ML-r²SCAN gives ZnPdCoCu (I-4m2) a C<sub>12</sub> of 125 GPa. ML-r2SCAN+rVV10 and r2SCAN gives Bi6Se3S16 (I-4m2) a C<sub>12</sub> of 22 GPa. ML-r²SCAN gives intermetallic Y<sub>3</sub>Ti<sub>3</sub>Mg<sub>2</sub> (No. 25) a C<sub>12</sub> of 37 GPa. ML-r²SCAN predicts that intermetallic ScV<sub>4</sub> (No. 87) has a C<sub>12</sub> of 67 GPa.